According to ML-r2SCAN, quasi-harmonic to first order, LaNNiSi (space group P4/nmm) has a r2SCAN-calculated average linear thermal expansivity at room temperature of 9.2 10⁻⁶/K.
According to ML-r2SCAN, quasi-harmonic to first order, Al3B8 (space group P6/mmm) has a r2SCAN-calculated average linear thermal expansivity at room temperature of 8.6 10⁻⁶/K.
At the ML-r2SCAN, quasi-harmonic to first order level, GeNi6O8 (space group Fm-3m) shows a r2SCAN-calculated average linear thermal expansivity at room temperature of 8.7 10⁻⁶/K.
According to ML-r2SCAN, CaFe2O4-type O4SrY2 has a direction-averaged coefficient of linear thermal expansion (CLTE) at room temperature of 10.4 10⁻⁶/K.
According to ML-r2SCAN, quasi-harmonic to first order, BiCaSc (space group I4/mmm) has a r2SCAN-calculated average linear thermal expansivity at room temperature of 14.9 10⁻⁶/K.
At the ML-r2SCAN, quasi-harmonic to first order level, Ca4O6Pd (space group P-42m) shows a r2SCAN-calculated average linear thermal expansivity at room temperature of 10.9 10⁻⁶/K.
At the ML-r2SCAN, quasi-harmonic to first order level, CrMnSi2 (space group P21) shows a r2SCAN-calculated average linear thermal expansivity at room temperature of 9.7 10⁻⁶/K.
At the ML-r2SCAN, quasi-harmonic to first order level, B31 RhSi shows a r2SCAN-calculated average linear thermal expansivity at room temperature of 8.5 10⁻⁶/K.
According to ML-r2SCAN, N4Sc3Ta (space group P3m1) has a direction-averaged coefficient of linear thermal expansion (CLTE) at room temperature of 6.8 10⁻⁶/K.
According to ML-r2SCAN, Pt3WZn2 (space group P4/mmm) has a direction-averaged coefficient of linear thermal expansion (CLTE) at room temperature of 10.2 10⁻⁶/K.
At the ML-r2SCAN level, As2MgSi (space group I-42d) shows a direction-averaged coefficient of linear thermal expansion (CLTE) at room temperature of 5.0 10⁻⁶/K.
At the ML-r2SCAN+rVV10, quasi-harmonic to first order level, Au3Ca7Cl2Fr2I23 (space group P21/c) shows a r2SCAN-calculated average linear thermal expansivity at room temperature of 24.4 10⁻⁶/K.
According to ML-r2SCAN, quasi-harmonic to first order, Y2Cu5Be2Ta3 (space group C2/m) has a r2SCAN-calculated average linear thermal expansivity at room temperature of 9.5 10⁻⁶/K.
According to ML-r2SCAN, quasi-harmonic to first order, C28Cr2Ir2Rb3 (space group P-3m1) has a r2SCAN-calculated average linear thermal expansivity at room temperature of 9.4 10⁻⁶/K.
At the ML-r2SCAN+rVV10 level, NaS4W (space group P63/mmc) shows a direction-averaged coefficient of linear thermal expansion (CLTE) at room temperature of 20.0 10⁻⁶/K.
According to ML-r2SCAN, quasi-harmonic to first order, SnLaAlO4 (space group P212121) has a r2SCAN-calculated average linear thermal expansivity at room temperature of 9.0 10⁻⁶/K.